Estimates, from a fitted model

# ML-estimated fundamental band gap [eV]; ML-estimated polycrystalline shear modulus [GPa]; ML-estimated Debye temperature θ_D [K]; ML-estimated high-frequency permittivity; ML-estimated bulk modulus [GPa]
In0.05HBr0.95: 4.4, 3.5, 130, 2.96, 7.2
TlZnTe2 (R-3m, no. 166): 0.68, 15, 140, 12.7, 27.9
K2Zn2GePtO7 (Pbca, no. 61): 2.8, 32, 340, 3.39, 77
SbAgSeS (P4/nmm, no. 129): 1.3, 15, 180, 12.7, 37.6
Hg3ScSe7: 1.3, 15, 160, 9.3, 36.2
K2SO3: 6.2, 13, 290, 2.45, 27.1
Na2.97Li0.03Ir2P3O12: 2.7, 42, 430, 3.19, 82
Al0.97La0.03FeO3: 2.4, 100, 700, 4.57, 212
Cs1.95K0.05AgBiBr6: 2.1, 9, 140, 4.78, 23.7
Ba4Fe2Se3SI5: 1.7, 14, 160, 4.86, 29.0
Ca5Fe3O9F: 2.3, 55, 500, 4.20, 136
KRu0.02Os0.98F6: 2.5, 11, 200, 2.34, 19.9
Gd0.1La1.9O3: 5.5, 47, 360, 4.03, 117
Zn0.3Cd0.7S: 2.7, 21, 250, 5.1, 64
Sr3GeS4: 2.7, 29, 300, 5.6, 49.8
BaTmRbTe3: 2.3, 15, 160, 5.6, 25.6
InAs0.87Sb0.13: 0.27, 28, 240, 12.8, 58
TlI0.23Cl0.77O: 3.1, 10, 140, 4.31, 28.5
Ge0.2Te0.18Pb0.82Se0.8: 0.34, 21, 170, 22.6, 42.3
RbNb3CrCl11: 1.1, 14, 210, 5.1, 25.5
GaAs0.91Sb0.09: 1.1, 45, 330, 11.5, 72
Mo0.94Cr0.06O3: 2.7, 38, 390, 5.5, 47.4
In2FeSe3.2S0.8: 1.2, 17, 200, 7.3, 37.9
In0.6Ga0.79As0.21P0.4: 0.79, 30, 240, 14.4, 58
Fe(BrO3)3: 2.5, 18, 270, 4.04, 33.0
Rb1.6K0.4P2PdSe6: 1.7, 7.7, 150, 5.3, 15.9
Cu2CdGeS1.7Se2.3: 1.6, 25, 250, 7.8, 69
CaPbO3: 2.3, 58, 380, 5.1, 130
La0.9Y0.1OBr: 5.4, 33, 260, 4.25, 58
Li0.97Ag0.03LaSiS4: 3.7, 23, 310, 5.4, 47.6
As0.9Sb0.1I3: 2.3, 6.3, 110, 7.1, 9.4
AsH12C4I: 4.5, 4.6, 210, 2.82, 8.7